{"formula": "K2NaMnF6", "sg": "P2_1/c", "xc": "ML-r²SCAN", "splitting between the top valence band and the next same-spin band [eV]": 0.004}
{"formula": "Rb2MoCl2F4", "sg": "C2/m", "xc": "ML-r2SCAN+U", "splitting between the top valence band and the next same-spin band [eV]": 0.035}
{"formula": "Ni4As2O9", "sg": "P1", "xc": "ML-r2SCAN+U", "splitting between the top valence band and the next same-spin band [eV]": 0.029}
{"formula": "GdPdFeO4", "sg": "Imma", "xc": "ML-r2SCAN+U", "splitting between the top valence band and the next same-spin band [eV]": 0.091}